Surrogate-model predictions

ML-estimated r2SCAN+rVV10 gives Sr(111) on Mo2C(101) (ζ-Fe2N structure) (remark: this method has passed no lab check, and failed one on pairs that react) a work of separation of 2.2 J/m².

ML-estimated r2SCAN+rVV10 predicts that I4/mcm Fe2B(101) on P-3m1 HfTe2(0001) has a work of separation of 0.9 J/m².

ML-estimated r2SCAN+rVV10 gives Pnma CoB(210) on P-3m1 Sm2O2Se(01-11) (remark: this method failed a lab check: work of separation) a work of separation of 1.2 J/m².

ML-estimated r2SCAN+rVV10 gives Fm-3m MgO(100) deposited on Ibam SiSe2(110) a work of separation of 0.2 J/m².

ML-estimated r2SCAN+rVV10 gives Fm-3m Rh2P(111) deposited on Cmcm Nb2B3(010) a work of separation of 4 J/m².

ML-estimated r2SCAN+rVV10 predicts that Pm-3m Cu3Au(111) deposited on Fm-3m NbC(100) has a work of separation of 2.1 J/m².

ML-estimated r2SCAN+rVV10 predicts that P6/mmm NbAu2(10-11) deposited on P6_3/mmc Mg(0001) has a work of separation of 2.6 J/m².

ML-estimated r2SCAN+rVV10 gives P6_3/mmc Be(10-10) deposited on Pmc2_1 ScAlN2(100) [wurtzite (11-20)] (remark: this method failed a lab check: work of separation) a work of separation of 2 J/m².

ML-estimated r2SCAN+rVV10 gives Fm-3m Au(100) deposited on Pnma SrNbO3(010) a work of separation of 2 J/m².

ML-estimated r2SCAN+rVV10 gives P4_2/mnm Ti2N(111) deposited on I4/mmm In(001) a work of separation of 2.4 J/m².

ML-estimated r2SCAN+rVV10 gives Cmcm NbB(111) deposited on Fd-3m C(111) (remark: this method failed a lab check: work of separation) a work of separation of 5.7 J/m².

ML-estimated r2SCAN+rVV10 predicts that R-3m Pt3Te4(0001) deposited on C2/m MnPS3(001) (remark: this method failed a lab check: work of separation) has a work of separation of 0.3 J/m².

ML-estimated r2SCAN+rVV10 predicts that Pm-3m LaSn3(110) deposited on Fm-3m Pt(110) has a work of separation of 3.8 J/m².

ML-estimated r2SCAN+rVV10 predicts that P4/mmm FePt(001) deposited on P2_1/m PbTi3O7(100) (remark: this method failed a lab check: work of separation) has a work of separation of 1.1 J/m².

ML-estimated r2SCAN+rVV10 predicts that P4/mmm MnIr(112) on Ibam Ti6Ge5(010) has a work of separation of 4.2 J/m².

ML-estimated r2SCAN+rVV10 predicts that Ta(110) on PtCoO2(01−12) (delafossite structure) (remark: this method has passed no lab check, and failed one on pairs that react) has a work of separation of 4.2 J/m².

ML-estimated r2SCAN+rVV10 gives P6_3/mmc Ta2GaC(0001) deposited on Fd-3m ZrMo2(111) a work of separation of 6.2 J/m².

ML-estimated r2SCAN+rVV10 predicts that P6/mmm YCu5(0001) deposited on F-43m CdSe(100) (remark: this method failed a lab check: work of separation) has a work of separation of 2 J/m².

ML-estimated r2SCAN+rVV10 predicts that Fm-3m BaF2(111) deposited on R-3m RbLuS2(10-11) has a work of separation of 0.4 J/m².

ML-estimated r2SCAN+rVV10 gives F-43m InAs(110) deposited on P2_1/m HfS3(001) a work of separation of 0.3 J/m².

ML-estimated r2SCAN+rVV10 predicts that Pmmn RuB2(110) deposited on Pm-3n V3Sb(110) has a work of separation of 5.3 J/m².

ML-estimated r2SCAN+rVV10 gives Pm-3n Nb3Au(100) on I41/a SrMoO4(112) (remark: this method failed a lab check: work of separation) a work of separation of 1.8 J/m².

ML-estimated r2SCAN+rVV10 gives I4/mmm In(110) deposited on P6/mmm YSi2(10-10) a work of separation of 1.2 J/m².

ML-estimated r2SCAN+rVV10 gives the interface between Sc(0001) and TiO2-terminated SrTiO3(001) (remark: this method failed a lab check: a work of adhesion's change between two substrates) a work of separation of 2.9 J/m².

ML-estimated r2SCAN+rVV10 predicts that I4/mcm Mo2B(211) deposited on Fm-3m PbS(100) (remark: this method failed a lab check: work of separation) has a work of separation of 2.3 J/m².

ML-estimated r2SCAN+rVV10 gives P6_3/mmc Ti(10-10) deposited on Pbcn Mo2C(111) a work of separation of 5.2 J/m².

ML-estimated r2SCAN+rVV10 predicts that Pm-3m HfRu(111) deposited on P6_3/mmc Ti3SiC2(0001) has a work of separation of 4.9 J/m².

ML-estimated r2SCAN+rVV10 gives Pm-3m ThTe(110) deposited on P2_1/c SrNb2O6(010) (remark: this method failed a lab check: work of separation) a work of separation of 1.6 J/m².

ML-estimated r2SCAN+rVV10 gives Ibam Ba2ZnSb2(110) deposited on P6_3/mmc InSe(0001) a work of separation of 0.3 J/m².

ML-estimated r2SCAN+rVV10 predicts that P6_3/mmc Pt2Si3(0001) deposited on P6_3mc ZnO(0001)A (remark: this method failed a lab check: work of separation) has a work of separation of 3.6 J/m².

ML-estimated r2SCAN+rVV10 predicts that I4/mmm TiAl3(112) deposited on Pm-3m SmRh(110) has a work of separation of 2.9 J/m².

ML-estimated r2SCAN+rVV10 gives F-43m ScNiSb(110) on P21/m PbTi3O7(100) a work of separation of 1.4 J/m².